Approximate values: calculated results with some random noise added.

Density functional theory with approximate dielectric-dependent hybrid with spin–orbit coupling puts the Ev(β-Al0.75Ga1.25O3) - Ev(β-Al1.25In0.25Ga0.5O3) for a β-(Al0.375Ga0.625)2O3/β-Al1.25In0.25Ga0.5O3 heterostructure (substrate: β-Ga2O3(001)) (remark: this method failed a lab check: barrier for holes) at 0.11 eV.
Density functional theory with approximate HSE06 with spin–orbit coupling puts the Ev(Ge) - Ev(AlAs0.8125P0.1875) for a Ge/AlAsP (P fraction 0.1875) heterostructure (substrate: GaAs(110)) at about 1.39 eV.
The predicted Ev(InP) - Ev(In0.1875Al0.8125As) for an InP/InAlAs (In fraction 0.1875) heterostructure (substrate: InP(110)), using approximate HSE06 with spin–orbit coupling, is -0.3 eV.
If you need the Ev(In0.875Al0.125As) - Ev(In0.9375Ga0.0625P) for an InAlAs (In fraction 0.875)/InGaP (In fraction 0.9375) heterostructure (substrate: In0.9375Ga0.0625P(001)), approximate HSE06 with spin–orbit coupling gives 0.59 eV.
